Predictions of a model fitted to DFT (not calculations).

ML-r2SCAN run on FeMnRhPt in Cmc21 finished: average interband dielectric loss factor ε″ over the 800–2500 nm band = 38.8
ML-r2SCAN+rVV10 run on Tl(0001) on Ta2O5(110) (B-type pentoxide structure) (remark: this method failed a lab check) finished: work of adhesion (lesser of the work of separation and twice the metal surface energy) = 0.62 J/m2